Machine-learning estimates, not calculations

Compound, Symmetry, Case, Functional, Result
CuAu-I ordered InGaAs2, P-4m2, "complex of F occupying one As site and substitutional Si on the Ga site at nearest-neighbour separation, an ordered alloy", ML-estimated HSE06, binding energy of the +1 complex 0.54 eV
c-In2O3, -, Ge_In-P_O pair, ML-estimated HSE06, charge-neutral pair binding energy 1.69 eV
polar orthorhombic HfO2, Pca21, beryllium atom occupying a hafnium site next to titanium on the hafnium site, surrogate HSE06, binding energy of the -2 complex 0.33 eV
bixbyite Sc2O3, -, interstitial Cu next to As on the Sc sublattice, estimated HSE06, binding energy (positive if they attract) (As_Sc(+2) + Cu_i(+1) → As_Sc–Cu_i(+3)) 0.2 eV
β-Ga2O3, -, nearest-neighbor pair of a carbon interstitial and tin at a gallium site, ML-HSE06, binding energy for E_F pinned at mid-gap -0.76 eV
zinc-blende GaAs, -, interstitial Na atom paired with Si on the As sublattice at nearest-neighbour distance, ML-predicted HSE06, binding energy of the neutral pair 1.73 eV
4H-SiC, -, O interstitial beside a Cu_i interstitial, estimated HSE06, binding energy evaluated at the valence band's top 0.48 eV
silicon, -, nearest-neighbor pair of interstitial Ni and Ge replacing a Si atom, estimated HSE06, binding energy in the neutral charge state -0.07 eV
Si2N2O, Cmc21, nearest-neighbor pair of a V_O vacancy and S at a N site, ML-predicted HSE06, binding energy (positive if they attract) (S_N(0) + v_O(0) → S_N–v_O(0)) 1.12 eV
bulk 2H-WSe2, -, nearest-neighbor pair of a vacancy on the tungsten site and a magnesium atom occupying a tungsten site, ML-HSE06, binding energy (positive if they attract) (Mg_W(-1) + v_W(0) → Mg_W–v_W(-1)) 1.71 eV
β-Si3N4, -, nearest-neighbor pair of an O atom at an interstitial site and As replacing a N atom, estimated HSE06, binding energy (positive if they attract) (Fermi level at the valence band's top) 2.62 eV
zinc-blende InP, -, "complex of a missing P atom and an extra, interstitial Cu atom", estimated HSE06, reaction energy gain for v_P(+1) + Cu_i(+1) → v_P–Cu_i(+2) 0.41 eV
hafnon (HfSiO4), -, In_Si substitutional defect with a single P atom replacing Si as its nearest neighbour, ML-predicted HSE06, binding energy of the pair in charge state +1 0.14 eV
anatase TiO2, -, Nb substituting for Ti with substitutional Be on the Ti site as its nearest neighbour, ML-HSE06, pair binding energy for a Fermi level at mid-gap 0.32 eV
rutile SnO2, P42/mnm, Be on Sn's site next to Se on O's site, ML-predicted HSE06, binding energy evaluated at mid-gap 2.79 eV
alpha-quartz GeO2, -, Cu substituting for Ge next to the Nb_Ge substitutional defect, estimated HSE06, binding energy (positive if they attract) (Cu_Ge(-1) + Nb_Ge(+1) → Cu_Ge–Nb_Ge(0)) 1.4 eV
wurtzite BeO, P63mc, nearest-neighbour pair of As at a site normally held by O and Cd on the Be sublattice, ML-estimated HSE06, complex binding energy with E_F at the conduction band's bottom 0 eV
α-quartz SiO2, -, substitutional Y on the Si sublattice next to a H interstitial, ML-predicted HSE06, binding energy with the Fermi level at mid-gap 2.27 eV
wurtzite GaN, -, Fe on Ga's site next to interstitial Cr, ML-HSE06, reaction energy gain for Fe_Ga(0) + Cr_i(+2) → Fe_Ga–Cr_i(+2) 0.57 eV
CaF2, Fm-3m, Na on Ca's site next to P on Ca's site, ML-predicted HSE06, binding energy (positive if they attract) (Na_Ca(-1) + P_Ca(+1) → Na_Ca–P_Ca(0)) 0.57 eV
wurtzite AlN, -, La_Al-N_i complex, ML-predicted HSE06, binding energy (Fermi level at the conduction band's bottom) 0.8 eV
MgO, Fm-3m, C replacing a Mg atom next to Zr on the Mg site, estimated HSE06, neutral binding energy 2.44 eV
zinc-blende GaSb, -, Li-on-Ga substitution as a nearest neighbour of the H_i defect, estimated HSE06, Fermi-level-dependent binding energy at the conduction band's bottom 0.35 eV
α-Al2O3, -, one S atom in place of a host O atom and Re substituting for Al side by side, ML-predicted HSE06, stabilization energy of the pair in Re_Al(-1) + S_O(0) → Re_Al–S_O(-1) 0.79 eV